Machine-learning estimates, not calculations

We ran estimated hybrid DFT (HSE06) on B on Si's site next to Zr on C's site in 4H-SiC [P63mc] (remark: shallow levels aren't counted) and found that its transition level below conduction band (+1/0) is 1.75 eV.
When the complex formed by the Co interstitial and the Cu interstitial in monoclinic hafnia [P21/c] is calculated with ML-hybrid DFT (HSE06) (remark: shallow levels aren't counted), the transition level above valence band (+2/+1) is 3.87 eV.